Within an ML model of the study of a defect (r2SCAN+rVV10, against HSE06's band edges), Ga(S) in GaS (space group P-6m2) (remark: further charges may be stable) is found to have a mid-gap defect formation energy in the most favourable chemical-potential limit of 2.14 eV.

Within ML-r2SCAN with HSE06 band edges, N(Se) in Cu2HgSiSe3S (space group Cm) (in the growth that favours it most) (remark: further charges may be stable) is found to have a formation energy for EF in the middle of the band gap of 2.97 eV.

Na(i) in BaBe2Si2O7 (space group Pmn21) (in the growth that favours it most) was studied in ML-r2SCAN with HSE06 band edges (remark: further charges may be stable), where its formation energy for EF in the middle of the band gap equals 1.21 eV.

Within an ML model of the study of a defect (r2SCAN, against HSE06's band edges), H(i) in CaMoO4 (space group C2/m) (remark: further charges may be stable) is found to have a mid-gap defect formation energy in the most favourable chemical-potential limit of 0.44 eV.

Si(Al) in ordered In0.25Al0.75Sb (space group P-43m) was studied in an ML model of the study of a defect (r2SCAN+rVV10, against HSE06's band edges) (remark: further charges may be stable), where its mid-gap defect formation energy in the most favourable chemical-potential limit equals 0.85 eV.

O on As's site in In3GaAs4 (space group P-43m) (in the growth that favours it most) was studied in ML-r2SCAN+rVV10 with HSE06 band edges (remark: further charges may be stable), where its formation energy for EF in the middle of the band gap equals 1.66 eV.

Within ML-r2SCAN with HSE06 band edges, Vac(O) in Cu8AsP7H8O32 (space group C2) (in the growth that favours it most) (remark: further charges may be stable) is found to have a formation energy for EF in the middle of the band gap of 1.40 eV.

Within ML-r2SCAN with HSE06 band edges, Cu vacancy in CuZnBiSe3 (space group Cm) (in the growth that favours it most) (remark: further charges may be stable) is found to have a formation energy for EF in the middle of the band gap of 0.01 eV.

Eu(Zn) in ZnBe2Se3 (space group C2) was studied in an ML model of the study of a defect (r2SCAN, against HSE06's band edges) (remark: further charges may be stable), where its mid-gap defect formation energy in the most favourable chemical-potential limit equals 2.47 eV.

Within ML-r2SCAN with HSE06 band edges, Sb(Se) in ordered Mg0.125Zn0.875Se (space group F-43m) (in the growth that favours it most) (remark: further charges may be stable) is found to have a formation energy for EF in the middle of the band gap of 1.15 eV.

Within an ML model of the study of a defect (r2SCAN, against HSE06's band edges), Al(Sn) in Ti3SnO8 (space group Immm) (remark: further charges may be stable) is found to have a mid-gap defect formation energy in the most favourable chemical-potential limit of 0.31 eV.

Within ML-r2SCAN with HSE06 band edges, Si on As's site in NbO(AsO4) (space group P4/n) (in the growth that favours it most) (remark: further charges may be stable) is found to have a formation energy for EF in the middle of the band gap of 0.71 eV.

Within ML-r2SCAN with HSE06 band edges, Li(C) in C16H18N4O4 (space group P-1) (in the growth that favours it most) (remark: further charges may be stable) is found to have a formation energy for EF in the middle of the band gap of 2.13 eV.

Within an ML model of the study of a defect (r2SCAN+rVV10, against HSE06's band edges), H(i) in HgS (space group P3221) (remark: further charges may be stable) is found to have a mid-gap defect formation energy in the most favourable chemical-potential limit of 1.02 eV.

Within an ML model of the study of a defect (r2SCAN, against HSE06's band edges), N on O's site in CuRuO3 (space group R-3) (remark: further charges may be stable) is found to have a mid-gap defect formation energy in the most favourable chemical-potential limit of 2.58 eV.

Within ML-r2SCAN with HSE06 band edges, Li on Mg's site in Mg3BN3 (space group P63/mmc) (in the growth that favours it most) (remark: further charges may be stable) is found to have a formation energy for EF in the middle of the band gap of 1.20 eV.

Within an ML model of the study of a defect (r2SCAN, against HSE06's band edges), Ti(Nb) in GeNb2O6 (space group C2/c) (remark: further charges may be stable) is found to have a mid-gap defect formation energy in the most favourable chemical-potential limit of 0.11 eV.

Within an ML model of the study of a defect (r2SCAN, against HSE06's band edges), H(i) in Ge2SiO6 (space group Ibam) (remark: further charges may be stable) is found to have a mid-gap defect formation energy in the most favourable chemical-potential limit of 0.59 eV.

Cu(K) in KCu2NbS4 (space group P41212) (in the growth that favours it most) was studied in ML-r2SCAN+rVV10 with HSE06 band edges (remark: further charges may be stable), where its formation energy for EF in the middle of the band gap equals 1.09 eV.

Cl(S) in ZnBe4S5 (space group Fd-3) (in the growth that favours it most) was studied in ML-r2SCAN+rVV10 with HSE06 band edges (remark: further charges may be stable), where its formation energy for EF in the middle of the band gap equals 0.64 eV.

Within ML-r2SCAN+rVV10 with HSE06 band edges, As(Te) in In2GeTe4 (space group C2/m) (in the growth that favours it most) (remark: further charges may be stable) is found to have a formation energy for EF in the middle of the band gap of 0.53 eV.

Within ML-r2SCAN with HSE06 band edges, Na(i) in PdO (space group P42/mmc) (in the growth that favours it most) (remark: further charges may be stable) is found to have a formation energy for EF in the middle of the band gap of 2.31 eV.

Be(i) in AgGaTeSe (space group I212121) was studied in an ML model of the study of a defect (r2SCAN+rVV10, against HSE06's band edges, with one trapped carrier's self-interaction removed) (remark: further charges may be stable), where its mid-gap defect formation energy in the most favourable chemical-potential limit equals 2.37 eV.

Hg(Te) in ordered Mg0.5Hg0.5Te (space group Pmn21) (in the growth that favours it most) was studied in ML-r2SCAN+rVV10 with HSE06 band edges (remark: further charges may be stable), where its formation energy for EF in the middle of the band gap equals 1.69 eV.

N(O) in Y3AlO6 (space group Cmc21) (in the growth that favours it most) was studied in ML-r2SCAN with HSE06 band edges (remark: further charges may be stable), where its formation energy for EF in the middle of the band gap equals 1.27 eV.

Ga(S) in orthorhombic LiGaS2 (in the growth that favours it most) was studied in ML-r2SCAN with HSE06 band edges (remark: further charges may be stable), where its formation energy for EF in the middle of the band gap equals 2.82 eV.

Within ML-r2SCAN with HSE06 band edges, Vac(F) in H3AlF6 (space group Pna21) (in the growth that favours it most) (remark: further charges may be stable) is found to have a formation energy for EF in the middle of the band gap of 1.22 eV.

Zr(La) in Ba2LaBiO6 (space group C2/m) (in the growth that favours it most) was studied in ML-r2SCAN with HSE06 band edges (remark: further charges may be stable), where its formation energy for EF in the middle of the band gap equals 0.13 eV.

F on O's site in TaIO5 (space group Pm) (in the growth that favours it most) was studied in ML-r2SCAN with HSE06 band edges (remark: further charges may be stable), where its formation energy for EF in the middle of the band gap equals 0.23 eV.

Within ML-r2SCAN with HSE06 band edges, La(Fe) in Fe2O3 (space group Pnma) (in the growth that favours it most) (remark: further charges may be stable) is found to have a formation energy for EF in the middle of the band gap of 3.03 eV.

Sn(In) in Mg4InAg2BiS8 (space group Cm) (in the growth that favours it most) was studied in ML-r2SCAN+rVV10 with HSE06 band edges (remark: further charges may be stable), where its formation energy for EF in the middle of the band gap equals 0.35 eV.